A fitted model's guesses for known or invented materials (not calculations)

Calculations on N interstitial migration in AlTa3N6 (#14) (ion charge: 2, path: the easiest) with ML-r2SCAN on a learned potential's paths yield a migration barrier of 1.11 eV.
Calculations on Y11Rh4In9 (Cmmm) with ML-r2SCAN yield a shear modulus μ of 37.2 GPa.
Calculations on NiPt5Zn6 (#71) with ML-r2SCAN yield an estimated energy band gap of 0.00 eV.
Calculations on a-Ge0.02Sb0.89S0.09 with ML-r2SCAN+rVV10 (remark: a learned potential made the glass) yield a density of 5.86 g/cc.
Calculations on the (1 0 1) surface of KNiIrF6 (#74) (from the bulk band edges) with ML-r2SCAN+U yield an ionization energy of 5.36 eV.
Calculations on a neutral missing Na atom in Na2CuTaSe4 (#70) (μ_Na at the Na-rich limit) with ML-r2SCAN+rVV10 yield an energy of formation of 2.96 eV.
Calculations on amorphous La14Sb30Te46S10 with ML-r2SCAN (remark: a learned potential made the glass) yield a static dielectric constant of 36.1.
With ML-r2SCAN+rVV10, we obtain for BaInAs (#62) a formation enthalpy of -0.97 eV per atom.
With ML-r2SCAN+rVV10 with HSE06 band edges, we obtain for Bi(0001) on BaSO4(100) (baryte structure) an n-type SBH of 3.32 eV.
Calculations on Hf(0001)/1L-MoSe2 with ML-r2SCAN+rVV10 with HSE06 band edges (remark: this method failed a lab check) yield an n-type SBH of 0.76 eV.
Calculations on amorphous SiO2 with a crystalline W3TaN4 metal gate with ML-r2SCAN (remark: a learned potential made the glass; this method failed a lab check) yield an effective work function of the metal on the dielectric of 4.95 eV.
Calculations on Ti2BiO (#71) with ML-r2SCAN+U yield a Drude plasma energy ħΩ_p of 3.71 eV.
Calculations on CaY2Co2N4 (I422) with ML-r2SCAN yield an estimated energy band gap of 0.21 eV.
Calculations on monolayer PtSe2 on Tl(0001) with ML-r2SCAN+rVV10 with HSE06 band edges (remark: this method failed a lab check) yield an n-type SBH of 0.59 eV.
Calculations on the (1 0 0) surface of Pd8Ga2Te (#12) with ML-r2SCAN yield a surface formation energy of 1.09 J/m^2.
With ML-r2SCAN+U, we obtain for B7Pd3WIO16 (R3) an electron band mass of 7.8 m_e.